Estimates, from a fitted model

Columns: ML-estimated static dielectric constant; ML-estimated heat of formation [eV per atom]; ML-estimated bulk modulus [GPa]
Er₀.₂₁Y₀.₇₉FeO₃ is 25.8, -2.87, 180
orthorhombic Co₂SrO₄ (Pnma) is 12.2, -1.90, 150
P-421m Sr2Si2CuO7 is 8.0, -2.95, 100
praseodymium orthoborate (PrBO₃) is 14.0, -3.40, 120
TbTaN2O is 84, -2.16, 210
Sr₅Ta₃.₁Nb₀.₉O₁₅ is 33.6, -3.30, 130
SnLa₄S₇ is 23.3, -2.11, 66
Ba₄NaSbO₇ is 17.9, -2.64, 80